# Properties predicted by machine learning (not first-principles results)

Calculations on LaCo2Pd2WO8 (Pm, #6) (300 K) with ML-r2SCAN+U yield a c-axis phonon thermal conductivity k_ph of 2.9 W m⁻¹ K⁻¹.